Machine-learned estimates follow: all values approximate what the named method would give, and none is a calculation or measurement. Some random noise has been added.

The ML-estimated hybrid DFT (HSE06) total cluster binding energy for a complex of one vacancy and one Al and one N on adjoining lattice sites in diamond cubic Si (remark: all defects neutral) is 4.11 eV.
Question: For the iron(110)/BaO-terminated barium titanate (001) boundary decorated with 2.1 atoms of fluorine per square nanometre (remark: not checked against measurements), what is the relaxed adhesion energy (work per area to split the interface, minimized over which surface keeps the impurity) in ML-estimated DFT (r2SCAN)? Answer: 0.0 J/m2.
Here the binding energy for neutral defects (isolated defects minus complex) for a Cu–vacancy defect pair (Cu_Si–V_O) in alpha-quartz silicon dioxide (P3221) is given by ML-estimated hybrid DFT (HSE06) as 5.0 eV.
The ML-estimated hybrid DFT (HSE06) result for the interstitial trapping energy of diamond cubic silicon containing an extra chlorine atom between lattice sites attached to the vacancy-dopant cluster Sb2V (remark: all defects neutral) is about 3.4 eV.
For the separation energy per unit area (after relaxation, impurity kept on the side that minimizes the energy) of molybdenum(110) deposited over silicon at a dose of 4.9e14 cm^-2 on TiO2-terminated strontium titanate (001) (remark: not checked against measurements), ML-estimated DFT (r2SCAN) yields 0.8 J/m2.
Result for titanium at an interstitial site trapped by a vacancy with four Sn on neighbouring lattice sites in Si, ML-estimated hybrid DFT (HSE06) level, trapping energy (energy released when the neutral cluster binds one more neutral interstitial): 1.60 eV.
The value we adopt for the ML-estimated DFT (r2SCAN) dopant segregation energy (positive if the dopant prefers the semiconductor interior to every interface site) of the F_i defect at the silicon(100) face beneath a layer of tin (remark: an idealized interface) is -1.4 eV.
If you need the segregation energy for one vanadium atom in an interstitial position at the interface between amorphous Y0.8Sr0.2O1.4 and silicon(100) (remark: an idealized interface; a learned potential made the glass), ML-estimated DFT (r2SCAN) gives 0.16 eV.
Method: ML-estimated hybrid DFT (HSE06); property: binding energy (positive if they attract) (between neutral defects); structure: a Mo–Te defect pair (Mo(W)–Te(Se)) in 2H-tungsten diselenide; value: 0.27 eV.
Our ML-estimated hybrid DFT (HSE06) estimate of the binding energy (positive if they attract) (between neutral defects) for the Be–Zr complex (BeW–ZrW) in 2H-WS2 (P63/mmc) is 0.6 eV.
The value we adopt for the ML-estimated DFT (r2SCAN) segregation energy per dopant atom of a single palladium interstitial sitting between the lead (fcc) film and the SiGe(110) surface (remark: an idealized interface) is -2.0 eV.
We consider interstitial zirconium at the interface that silicon(111) forms with Zr5Ge3 (Mn5Si3 type) (remark: an idealized interface), for which the ML-estimated DFT (r2SCAN) segregation energy (minimum dopant energy over interface sites minus its energy within the semiconductor) is -2.6 eV.
Entry for a film of niobium(110) on Pb-terminated lead titanate (100) with hydrogen at an areal density of 4.6 nm^-2 at the interface (remark: this method failed a lab check: a work of adhesion's change between two substrates): ML-estimated r2SCAN+rVV10 relaxed work of separation (cost per unit area of detaching the film, with the impurity on the more favourable face) = about 1.11 J/m2.
